According to ML-r²SCAN+rVV10, C2H8AgClN2O4 [P21/c] has a distance to the next valence band of 0.00 eV.

According to ML-DFT-r2SCAN, Sr₃CaGe₂O₈ [P-3m1] has a distance to the next valence band of 0.00 eV.

At the ML-r²SCAN+rVV10 level, Fr4Rb2Te3S6 [P3m1] shows a distance to the next valence band of 0.19 eV.

According to ML-DFT-r2SCAN, KAu(SO₄)₂ [P2₁/c] has a distance to the next valence band of 0.00 eV.

At the ML-DFT-r2SCAN level, HgCdS₂ [P-4m2] shows a distance to the next valence band of 0.00 eV.

At the ML-DFT-r2SCAN level, ZrB12H12 [C2/c] shows a distance to the next valence band of 0.06 eV.

At the ML-r²SCAN+rVV10 level, C₅H₉YN₂O₈ [C222₁] shows a distance to the next valence band of 0.00 eV.

At the ML-r²SCAN+rVV10 level, K2CeAcSe4 [P2/m] shows a distance to the next valence band of 1.09 eV.

At the ML-r²SCAN+rVV10 level, CsBiCdBr₆ [P-31c] shows a distance to the next valence band of 0.00 eV.

At the ML-r²SCAN+rVV10 level, C₁₂H₂₁CuN₂Sn [P-1] shows a distance to the next valence band of 0.08 eV.

According to ML-DFT-r2SCAN, Sr₂La₃PaN₆ [C2/m] has a distance to the next valence band of 0.01 eV.

According to ML-DFT-r2SCAN, Ba₃HfN₃H [Cmce] has a distance to the next valence band of 0.00 eV.

According to ML-DFT-r2SCAN, Sr₂Si₂HfSe₅ [C2/m] has a distance to the next valence band of 0.46 eV.

According to ML-r²SCAN+rVV10, In15AlN16 [I-43m] has a distance to the next valence band of 0.00 eV.

At the ML-DFT-r2SCAN level, Nb₂O₃(SeO₃)₂ [P2₁/c] shows a distance to the next valence band of 0.00 eV.

According to ML-r²SCAN+rVV10, Sr₁₂Bi₄VGe₃ [Cmcm] has a distance to the next valence band of 0.01 eV.

At the ML-r²SCAN+rVV10 level, Ge40H24F4Ag2O8Rh2 [P-1] shows a distance to the next valence band of 0.08 eV.

At the ML-r²SCAN+rVV10 level, RbNaZrTe₃ [P2₁/m] shows a distance to the next valence band of 0.04 eV.

According to ML-r²SCAN+rVV10, C₃H₂Cl₃I₃ [P2₁/c] has a distance to the next valence band of 0.00 eV.

At the ML-DFT-r2SCAN level, Li₂BaRaH₆ [Fm-3m] shows a distance to the next valence band of 1.15 eV.

At the ML-DFT-r2SCAN level, Tl₂Ti₂O₇ [P-31m] shows a distance to the next valence band of 0.01 eV.

According to ML-r²SCAN+rVV10, CsTlCdBrCl₃ [P2₁/m] has a distance to the next valence band of 0.05 eV.

At the ML-DFT-r2SCAN level, CaSc₂CeO₆ [R3] shows a distance to the next valence band of 0.01 eV.

According to ML-r²SCAN+rVV10, C18H14Cl4O6Zn [P-1] has a distance to the next valence band of 0.04 eV.

At the ML-r²SCAN+rVV10 level, Cs₂K₂OI₂ [I4/mmm] shows a distance to the next valence band of 0.00 eV.

According to ML-r²SCAN+rVV10, AgBSiTe₄ [I-4] has a distance to the next valence band of 0.11 eV.

According to ML-r²SCAN+rVV10, C₁₂H₈CdCl₂O₄S [P-42₁m] has a distance to the next valence band of 0.00 eV.

At the ML-DFT-r2SCAN level, Rb₂WSO₃ [Pnma] shows a distance to the next valence band of 0.00 eV.

At the ML-r²SCAN+rVV10 level, C₁₂H₂₁AuN₂Si [P-1] shows a distance to the next valence band of 0.15 eV.

According to ML-DFT-r2SCAN, BaP₂GeO₈ [P2₁/c] has a distance to the next valence band of 0.00 eV.

At the ML-r²SCAN+rVV10 level, Ag(LaF2)2(PF6) [I4/mcm] shows a distance to the next valence band of 0.01 eV.

At the ML-r²SCAN+rVV10 level, LaAlTe3 [C2/m] shows a distance to the next valence band of 0.26 eV.